Zr2IrGa2 (P4/mbm) was studied in ML-r2SCAN, where its Drude plasma energy ħΩ_p equals 3.01 eV. Within ML-r2SCAN, amorphous Si54B24Zr22 oxide (remark: a learned potential made the glass) is found to have a static relative permittivity of 5.96. Within ML-r2SCAN, a (0001) slab of InZn$_{2}$Ba$_{4}$ (R$\bar{3}$m, #166) is found to have a work function Φ of 2.27 eV. Within ML-r2SCAN+rVV10, orthorhombic Sb$_{2}$S$_{3}$(101) covered by monoclinic Ir$_{4}$Si$_{5}$(001), coincidence cell 2 (remark: this method failed a lab check) is found to have an ideal work of separation of 1.35 J/m². Within ML-r2SCAN, InAu$_{4}$Sn$_{2}$Si$_{3}$ (P$\bar{4}$m2, #115) is found to have a formation energy of 0.01 eV per atom. Within ML-r2SCAN, the (12-32) surface of Ba4ThO6 (R-3c) is found to have a surface formation energy of 0.70 J/m². 1L Bi$_{2}$Te$_{3}$ contacted by Pt(110) was studied in ML-r2SCAN+rVV10 with HSE06 band edges (remark: this method failed a lab check), where its n-type Schottky barrier height equals -0.45 eV. Within ML-r2SCAN+rVV10 with HSE06 band edges, a carbon atom occupying an arsenic lattice site in SiAs$_{2}$ (Pbam, #55) (remark: further charges may be stable) is found to have an ε(0/−1) − E$_{v}$ of 0.36 eV. Within an ML model of a dielectric-dependent hybrid with spin–orbit coupling, a Sr$_{x}$Pb$_{1-x}$ZrO$_{3}$ (x = 0.5)/PbTiO$_{3}$ heterostructure on Sr$_{0.5}$Pb$_{0.5}$TiO$_{3}$(001) (remark: this method failed a lab check) is found to have a conduction band step from Sr$_{0.5}$Pb$_{0.5}$ZrO$_{3}$ to PbTiO$_{3}$ of -1.59 eV. The neutral V_{Mn} defect in MnNY3 (Cmcm, no. 63) (Mn-rich) was studied in ML-r2SCAN, where its ΔE$_{f}$ equals 0.89 eV. Within ML-r2SCAN, a (01$\bar{1}$2) slab of TcAl$_{2}$MgRaO$_{7}$ (R$\bar{3}$, #148) (from the bulk band edges) is found to have an ionization potential of 4.67 eV. the LaSi/4H-SiC(0001) contact was studied in ML-r2SCAN with HSE06 band edges (remark: this method failed a lab check), where its n-type Schottky barrier height equals 0.98 eV.